Machine-learning estimates, not calculations

o-HfO<sub>2</sub> (space group Pca2<sub>1</sub>, orthorhombic), substitutional carbon on the hafnium site paired with a chromium interstitial (C<sub>Hf</sub>–Cr<sub>i</sub>) | ML-estimated DFT-HSE06 | binding energy (positive if they attract) (C_Hf(+1) + Cr_i(+4) → C_Hf–Cr_i(+5)): 1.82 eV